crystal, symmetry, theory, result
VSn₁₉CN₂₉H₁₀, "P1, #1", ML-evGW0, predicted band gap 1.75 eV
R-3m Cs2O(0001) on Cm ScAl3N4(010) [wurtzite (11-20)], -, ML-r²SCAN+rVV10 with HSE06 band edges, valence band step from ScAl₃N₄ to Cs₂O 3.23 eV